formula, space group, case, theory, remark, result
CdZnTe₂(001)/Ni interface, -, -, ML-r2SCAN meta-GGA, -, energy per unit interface area 1.25 J/m^2
PdGeSe, "Pca2₁, No. 29", Oᵢ center, "an ML model of the study of a defect (r2SCAN+rVV10, against HSE06's band edges)", further charges may be stable, E_f(defect) at EF = (EV + EC)/2 for the most favorable chemical potentials 1.97 eV
Ba₃PdGe₃, "P312, No. 149", -, ML-r2SCAN meta-GGA, -, shear modulus G 18.3 GPa
amorphous Ni71Ge11Nb11Si7 oxide, -, -, ML-r2SCAN+rVV10, a learned potential made the glass, density (d) 5.05 g cm⁻³
amorphous Zr53Si23Sr18Hf6 oxynitride with 32% N, -, -, ML-r2SCAN+rVV10, a learned potential made the glass, formation energy E_f -2.80 eV atom⁻¹
BaLa2Zn9, Cmc21, -, ML-r2SCAN meta-GGA, -, ωp 2.73 eV
Ni₆CuInN₂, "Fm-3m, No. 225", -, ML-r2SCAN meta-GGA, -, predicted E_gap 0.00 eV
LiZnSiB₆, "Cmce, No. 64", "Siᵢ center, under the most favorable growth conditions for the defect", ML-r2SCAN with HSE06 band edges, further charges may be stable, energy of defect formation with the Fermi level at the gap centre 3.85 eV